About these data: all values are estimated by a machine-learned model of the named method and are neither calculated nor measured. Some random noise has been added.

The ML-r2SCAN number for the dopant segregation energy (positive if the dopant prefers the semiconductor interior to every interface site) of an extra Ti atom between lattice sites at the Cu3Se2 (relaxed from COD 9009856)/Si(001) interface (remark: an idealized interface) is -2.3 eV.
Turning to Bi occupying one Si site at the Si(001) face beneath a layer of amorphous ErLaO3 (remark: an idealized interface; a learned potential made the glass), the ML-r2SCAN segregation energy per atom (most stable interface position minus a position inside the semiconductor) amounts to -0.3 eV.
The ML-r2SCAN prediction for the segregation energy (minimum dopant energy over interface sites minus its energy within the semiconductor) of one Pd atom in an interstitial position in the interfacial region of amorphous Zr0.9Al0.1O1.95/Si(001) (remark: an idealized interface; a learned potential made the glass) is about -0.6 eV.
The ML-r2SCAN result for the segregation energy (final minus initial energy as the dopant leaves the semiconductor interior for the best interface site) of an interface between La5Si3 and Ge(001) containing Cl at an interstitial site (remark: an idealized interface) is about -4.7 eV.
ML-r2SCAN predicts the segregation energy for an interstitial Ru atom at the interface between Ni2Ge and Ge(001) (remark: an idealized interface) to be -3.38 eV.
ML-r2SCAN predicts the dopant segregation energy (best interface site relative to the semiconductor interior, negative if the interface is preferred) for the Ti_i defect at the plane of contact between WSi2 (MoSi2 type) and Ge(001) (remark: an idealized interface) to be -3.0 eV.
The dopant segregation energy for an extra Na atom between lattice sites at the junction of Ti2Pd3 (relaxed from COD 1522188) and Si(001) (remark: an idealized interface), according to ML-r2SCAN, is -1.23 eV.
Q: What is the ML-r2SCAN interfacial dopant segregation energy for BeAu on Si(111) with one Sc atom in an interstitial position at the interface (remark: an idealized interface)? A: -0.9 eV.
The ML-r2SCAN value of the energy of segregation (dopant at the optimal interface site minus dopant in the semiconductor) for Ge substituting for Si located at the Si(001)/Yb (fcc) boundary (remark: an idealized interface) is -0.4 eV.
